Calculated results with some random noise added

According to approximate HSE06, the silicon vacancy beside a B_Si substitution in 3C-SiC [F-43m] (remark: B_Si–v_Si(+1) can rearrange into a lower defect; B_Si–v_Si(0) can rearrange into a lower defect; B_Si–v_Si can rearrange into a lower defect; at or just beyond a band edge in HSE06) has a transition level for +1/0 relative to the VBM of -0.19 eV.

At the approximate HSE06 level, C on Al's site next to a vacancy of Al in α-Al2O3 [R-3c] shows a ε(+1/0) referenced to the valence band edge of 1.08 eV.

According to approximate HSE06, a complex of Al in place of one Hf atom and an O vacancy in baddeleyite-type HfO2 has a E(+2/+1) − E_VBM of 0.6 eV.

At the approximate HSE06 level, Mg on Al's site next to S on N's site in wurtzite AlN shows a ε(+1/0) − E_V of 0.53 eV.